Estimated by a model fitted to DFT

Q: What does ML-predicted r2SCAN+rVV10 give for the YGe3 (001)/KErS2 (0001) interface (remark: this method failed a lab check: work of separation)?
A: The work per unit area to separate the interface into two free surfaces is 0.3 J m-2.

Task: estimate the ML-predicted r2SCAN+rVV10 result for the Mo-terminated CuAl2-type Mo2B (001)–Re (0001) interface (remark: this method has passed no lab check, and failed one on pairs that react).
Answer: reversible work per unit area to separate the interface into two free surfaces 5.8 J m-2

Task: estimate the ML-predicted r2SCAN+rVV10 result for the Cd (0001)/V3B4 (001) interface.
Answer: work per unit area to separate the interface into two free surfaces 2.4 J m-2

Q: What does ML-predicted r2SCAN+rVV10 give for the SiC (100) (F-43m)/RbHoSe2 (0001) interface?
A: The work per unit area to separate the interface into two free surfaces is 0.3 J m-2.

Task: estimate the ML-predicted r2SCAN+rVV10 result for Pm-3m BaMoO3(110) on Pm-3m LaSn3(100).
Answer: work per unit area to separate the interface into two free surfaces 1.2 J m-2

Q: What does ML-predicted r2SCAN+rVV10 give for the monazite-type LaPO4 (001)–V (110) interface (remark: this method failed a lab check: a work of adhesion's change between two substrates)?
A: The reversible work per unit area to separate the interface into two free surfaces is 1.4 J m-2.

Q: What does ML-predicted r2SCAN+rVV10 give for the Pt2Si3 (0001)/YGe (111) interface?
A: The work per unit area to separate the interface into two free surfaces is 2.3 J m-2.

Q: What does ML-predicted r2SCAN+rVV10 give for the Ta2AlC (0001)/PtIn2 (110) interface?
A: The work per unit area to separate the interface into two free surfaces is 3.6 J m-2.

Q: What does ML-predicted r2SCAN+rVV10 give for the Co2FeAl (110)/SnF4 (001) interface (remark: this method failed a lab check: work of separation)?
A: The work per unit area to separate the interface into two free surfaces is 0.7 J m-2.

Q: What does ML-predicted r2SCAN+rVV10 give for the delafossite-type PtCoO2 (11−20)–Bi (0001) interface (remark: this method has passed no lab check, and failed one on pairs that react)?
A: The reversible work per unit area to separate the interface into two free surfaces is 1.2 J m-2.

Q: What does ML-predicted r2SCAN+rVV10 give for Imm2 SrSi6N8(110) on P63mc AlN(10-10)?
A: The work per unit area to separate the interface into two free surfaces is 2 J m-2.

Q: What does ML-predicted r2SCAN+rVV10 give for the TlBr (110)/tetragonal PbTiO3 (100) interface?
A: The work per unit area to separate the interface into two free surfaces is 0.7 J m-2.